Compound	Symmetry	Case	Theory	Remark	Trap level E_t − E_v (1-/0) [eV]
Li2MgBr4	Cmmm	Co on Mg's site	ML-r²SCAN with HSE06 band edges	further charges may be stable	4.25
cubic Y2(CO3)3	I213, cubic	Cl dopant on an O site	ML-HSE06	further charges may be stable	4.56